Estimates, from a fitted model

Each compound, then its ML-estimated band-gap energy [eV]
CuSn2S3 1.09
Ti0.88Ta0.12O2 3.20
Na3CeH6 2.58
La3WO6Br3 3.58
AgScTe2 0.79
Bi2Se2O 0.64
CaZrSe3 1.33
Tb0.01Eu0.01Gd0.98Al0.15Bi0.85O3 3.42
CsNaAs2O6 4.81
GeIr2S4 1.40
Gd2TmAgTe2Se3 1.26
K0.08Na0.92F 10.76
CuIn0.4Ga0.6Se2 1.32
Na2Ba(GeTe3)2 1.11
Li2Sr3(SeO3)4 4.88
Gd1.25Nd0.75Zr2O7 4.88
Au1.89Ag0.11ZnGeSe4 (I-4) 0.89
InP0.9Bi0.1 (F-43m, cubic) 0.90
Ga0.2Al0.8Sb0.44As0.56 1.53
K0.4Rb0.6Br 6.89
Cs2Pd0.4Mn0.6Se8 1.22
Ga3Te2Se0.9Nd0.1 1.46
Al4SiBi0.7Sb1.3 0.64
Be0.05Zn0.95Se 2.79
La3CuBiSe7 1.38
KSe 1.70
K2Cd3(SnS4)2 (Aea2, orthorhombic) 2.49
Y3Ag3HgSe7 1.48
Ti0.9Zr0.1P2H6O10 4.26
K3DySi3Ni2O11 4.06
Pb2AlAsS5 1.99
SiTeO 2.92